Values estimated by a neural network (not calculations):

Q: What does ML-r2SCAN+rVV10 with HSE06 band edges give for the VN(100)/1L PbI₂ junction (remark: this method failed a lab check)?
A: The electron barrier is -0.32 eV.

Task: estimate the ML-HSE06 result for ZnN₄H₈Te in P2₁.
Answer: electronic permittivity 3.35

Task: estimate the ML-r2SCAN+rVV10 result for bilayer PdSbS (remark: this method failed a lab check).
Answer: work of separation 0.504 J/m²

Q: What does ML-r2SCAN give for the (010) facet of IrNb₃ in Cmmm?
A: The surface energy is 2.65 J/m².

Q: What does ML-r2SCAN+U give for Rb3HgNi2F9 in P-3m1?
A: The estimated band gap is 3.35 eV.

Task: estimate the ML model of a dielectric-dependent hybrid + spin-orbit coupling result for K0.5Ag0.5NbO3/AgTaO3 on KNb0.5Sb0.5O3(001) (remark: this method failed a lab check).
Answer: electron barrier from the first layer into the second 0.73 eV

Task: estimate the ML-r2SCAN+rVV10 result for Au₂NiAs₂ in P1̄.
Answer: bulk modulus 103 GPa

Q: What does ML-r2SCAN+rVV10 on a learned potential's paths give for vacancy-mediated Ge self-diffusion in GeTe in Pnma (ion charge: 2, path: the easiest)?
A: The migration barrier is 0.93 eV.